## NbCrS₂O₆F₆ (P3̄)
ML-r2SCAN+rVV10 results
remark: without LO-TO splitting
top zone-centre optical mode: 1206 cm^-1

## CsHg₂Br₅ (P2₁/m)
ML-r2SCAN+rVV10 results
remark: without LO-TO splitting
top zone-centre optical mode: 240 cm^-1

## NH₄VP₂O₇ (P1̄)
ML-r2SCAN+U results
remark: without LO-TO splitting
top zone-centre optical mode: 3524 cm^-1

## K2Cr2O7 (P-1)
ML-r2SCAN results
remark: without LO-TO splitting
top zone-centre optical mode: 1026 cm^-1

## Ba₂MgAc₆O₁₂ (R3̄)
ML-r2SCAN results
remark: without LO-TO splitting
top zone-centre optical mode: 556 cm^-1

## LiHoP₄O₁₂ (lithium holmium tetraphosphate) (C2/c)
ML-r2SCAN results
remark: without LO-TO splitting
top zone-centre optical mode: 1329 cm^-1

## CoMnS2 (I-42d)
ML-r2SCAN results
remark: without LO-TO splitting
top zone-centre optical mode: 318 cm^-1

## ordered Sr₀.₅Ca₁.₅FeBrO₃ (C2/c)
ML-r2SCAN+U results
remark: without LO-TO splitting
top zone-centre optical mode: 724 cm^-1

## Al₈Ni₅Sn₃O₂₂ (P6̄m2)
ML-r2SCAN+U results
remark: without LO-TO splitting
top zone-centre optical mode: 846 cm^-1

## Sr₂CuPtO₆ (I4/m)
ML-PBEsol+U results
remark: without LO-TO splitting
top zone-centre optical mode: 652 cm^-1

## Cd₂Ge₃S₈ (R3̄m)
ML-r2SCAN+rVV10 results
remark: without LO-TO splitting
top zone-centre optical mode: 384 cm^-1

## Ca₂NbCo₂O₈ (P2₁)
ML-r2SCAN+U results
remark: without LO-TO splitting
top zone-centre optical mode: 781 cm^-1

## KTl₂Sc₃F₁₂ (P2₁2₁2₁)
ML-r2SCAN+U results
remark: without LO-TO splitting
top zone-centre optical mode: 579 cm^-1

## Sr2ScMoO6 (P3m1)
ML-r2SCAN+U results
remark: without LO-TO splitting
top zone-centre optical mode: 831 cm^-1

## Ra₂SiPoO₆ (C2/c)
ML-r2SCAN results
remark: without LO-TO splitting
top zone-centre optical mode: 922 cm^-1

## CuLiF₆ (R3̄)
ML-r2SCAN results
remark: without LO-TO splitting
top zone-centre optical mode: 627 cm^-1

## ZnCrP2Se7 (P-1)
ML-r2SCAN+U results
remark: without LO-TO splitting
top zone-centre optical mode: 481 cm^-1

## Mn₂CoSe₃S (Cm)
ML-r2SCAN results
remark: without LO-TO splitting
top zone-centre optical mode: 292 cm^-1

## BaSrScTaO₆ (F4̄3m)
ML-r2SCAN results
remark: without LO-TO splitting
top zone-centre optical mode: 851 cm^-1

## RhGe₂O(NO₄)₃ (P321)
ML-r2SCAN results
remark: without LO-TO splitting
top zone-centre optical mode: 1557 cm^-1

## Rb2SnCl4·H2O (Pnma)
ML-r2SCAN results
remark: without LO-TO splitting
top zone-centre optical mode: 3678 cm^-1

## MgIn₂SnSe₆ (R3)
ML-r2SCAN results
remark: without LO-TO splitting
top zone-centre optical mode: 246 cm^-1

## Ba₂Nb₃O₅F₉ (P2₁)
ML-r2SCAN+rVV10 results
remark: without LO-TO splitting
top zone-centre optical mode: 929 cm^-1

## SrZr₂O₅ (P1)
ML-r2SCAN results
remark: without LO-TO splitting
top zone-centre optical mode: 784 cm^-1

## NaSbN2 (R-3m)
ML-r2SCAN+rVV10 results
remark: without LO-TO splitting
top zone-centre optical mode: 656 cm^-1

## Li2CoFeO4 (R-3m)
ML-r2SCAN+U results
remark: without LO-TO splitting
top zone-centre optical mode: 630 cm^-1

## Ba₂CaCuMg₂Br₁₄ (C2/c)
ML-r2SCAN+U results
remark: without LO-TO splitting
top zone-centre optical mode: 280 cm^-1

## ordered Ca₀.₅Sr₀.₅S (R32)
ML-r2SCAN+rVV10 results
remark: without LO-TO splitting
top zone-centre optical mode: 275 cm^-1

## Be₃Se (Pnma)
ML-r2SCAN results
remark: without LO-TO splitting
top zone-centre optical mode: 785 cm^-1

## Ba₅Mg₂Ta₄O₁₇ (Cmmm)
ML-PBEsol+U results
remark: without LO-TO splitting
top zone-centre optical mode: 831 cm^-1

## K2Li2P2O7 (C2/c)
ML-r2SCAN results
remark: without LO-TO splitting
top zone-centre optical mode: 1173 cm^-1

## NbPt3 (C2/m)
ML-r2SCAN results
remark: without LO-TO splitting
top zone-centre optical mode: 189 cm^-1